Within ML-r2SCAN meta-GGA, Si(100) contacted by Mo₂N is found to have an areal energy density of the interface of 1.0 J m⁻².

Within an ML model of a dielectric-dependent hybrid + spin-orbit coupling, the junction between β-Al₁.₅In₀.₂₅Ga₀.₂₅O₃ and β-AlGaO₃, strained to β-Al₀.₂₅In₀.₂₅Ga₁.₅O₃ (−201) (remark: this method failed a lab check) is found to have a barrier height for holes going from β-Al₁.₅In₀.₂₅Ga₀.₂₅O₃ to β-AlGaO₃ of 0.0 eV.

Within ML-r2SCAN with HSE06 band edges, O vacancy in MoBi(CO3)F2 [P63/m] (remark: further charges may be stable) is found to have a (0/-) charge transition level above the VBM of 3.0 eV.

Ge₃₉Sb₃₁Te₂₀Se₁₀ glass was studied in ML-r2SCAN+rVV10 (remark: a learned potential made the glass), where its elastic modulus equals 35 GPa.

H₃CuSi₂Te₆ [P1] was studied in ML-r2SCAN+rVV10, where its Tr(κ_L)/3 of the isotopically pure material at 300 K (BTE, r2SCAN functional) equals 1.4 W/mK.

Ca₂ZnAl [P4/mmm] was studied in ML-r2SCAN meta-GGA, where its bulk modulus equals 38 GPa.

Within ML-HSE06 hybrid DFT, CuCd₃O₄ [C2/m] is found to have a ΔE_f of -0.9 eV/atom.

Cu2BaSnTeS3 [Cm] was studied in ML-r2SCAN+rVV10, where its shear modulus μ equals 20 GPa.

Within ML-HSE06 hybrid DFT, S_F in BaIF₇ [Pa-3] (remark: further charges may be stable) is found to have a (0/-) charge transition level above the VBM of 3.4 eV.

Within ML-r2SCAN meta-GGA, Sr₇Y₆SeF₃₀ [R-3] is found to have a conduction-band effective mass of 12 m0.

Within ML-r2SCAN meta-GGA, Cu₃Be₂B₃Te₈ [Pc] (temperature: 300) is found to have a Tr(κ_L)/3 of the isotopically pure material at 300 K (BTE, r2SCAN functional) of 10 W/mK.

Within ML-r2SCAN meta-GGA, Pd₂PtCu₃ [Cmmm] is found to have a bulk modulus of 186 GPa.

Within ML-r2SCAN meta-GGA, La₄Al₃ [I-43d] is found to have a bulk modulus of 41 GPa.

Within ML-r2SCAN+D4, Ge2TeO6 [P21/c] is found to have an ε_s of 15.

Te₈₄Ge₁₀W₆ glass was studied in ML-r2SCAN with HSE06's shift (remark: a learned potential made the glass; this method failed a lab check), where its estimated optical band gap (Tauc) equals 0.6 eV.

Within ML-r2SCAN meta-GGA, Mg₂ZrCo₃SbAs₂ [C2/m] is found to have a ΔE_f of -0.4 eV/atom.

MnPtSbO₆ [C2/c] (at a temperature of 300 K) was studied in ML-r2SCAN+U, where its k_L (no isotope scattering) equals 12 W/mK.

Within ML-r2SCAN meta-GGA, Ca₂Pt₆N [Fm-3m] is found to have a plasma frequency ω_p of 3.9 eV.

Within ML-r2SCAN+rVV10 with HSE06 band edges, Cmcm Sr2Ta2O7(010) on Ima2 Ca2Al2O5(010) is found to have a barrier height for holes going from Sr₂Ta₂O₇ to Ca₂Al₂O₅ of -1.3 eV.

Within ML-r2SCAN meta-GGA, GaOI [P4₁2₁2] (at a temperature of 300 K) is found to have a k_L (no isotope scattering) of 2.3 W/mK.

Migration of the Mn vacancy in Ta₅Mn₆Zn₅In₄ [R3m] (path: the easiest) was studied in ML-r2SCAN on a learned potential's paths, where its diffusion barrier equals 1.4 eV.

the Sr₂SnS₄(100) [Ama2]/HfS₃(001) [P2₁/m] heterointerface was studied in ML-r2SCAN+rVV10 with HSE06 band edges, where its barrier height for holes going from Sr₂SnS₄ to HfS₃ equals 0.9 eV.

Va_Na in NaSiC₂ [F-43m] was studied in ML-DD-RSH-CAM (remark: further charges may be stable), where its (+/0) charge transition level above the VBM equals 0.5 eV.

the junction between Cd₀.₈₁₂₅Mg₀.₁₈₇₅Se and AlSb, strained to GaSb (001) was studied in ML-HSE06 + spin-orbit coupling (remark: this method failed a lab check), where its barrier height for electrons going from Cd₀.₈₁₂₅Mg₀.₁₈₇₅Se to AlSb equals 1.1 eV.

Ag₁₆InB₁₅O₃₂ [P1] was studied in ML-r2SCAN meta-GGA, where its conduction-band effective mass equals 0.7 m0.

Ti12Ga2Cu3P [C2/m] was studied in ML-r2SCAN meta-GGA, where its plasma frequency ω_p equals 1.8 eV.

Within an ML model of a dielectric-dependent hybrid + spin-orbit coupling, the junction between β-Al₀.₅In₀.₂₅Ga₁.₂₅O₃ and β-Al₁.₂₅Ga₀.₇₅O₃, strained to β-AlIn₀.₂₅Ga₀.₇₅O₃ (−201) (remark: this method failed a lab check) is found to have a barrier height for holes going from β-Al₀.₅In₀.₂₅Ga₁.₂₅O₃ to β-Al₁.₂₅Ga₀.₇₅O₃ of 0.5 eV.

Within ML-r2SCAN meta-GGA, CdGa₂Se₄ [Fd-3m] is found to have a clamped-ion permittivity ε_∞ computed with the r2SCAN functional of 9.

CsBH₄ [Ama2] was studied in ML-r2SCAN meta-GGA, where its hole effective mass m_h* equals 3 m0.

Na₃PdSc₃O₈ [C2] was studied in ML-HSE06 hybrid DFT, where its estimated E_g equals 3.4 eV.

KVO2(OH)2 [P212121] (at 300 K) was studied in ML-r2SCAN meta-GGA, where its k_L (no isotope scattering) equals 1.0 W/mK.

Within ML-HSE06 hybrid DFT, La₆GaNiAt₃Br₃ [P3m1] is found to have an estimated E_g of 0.0 eV.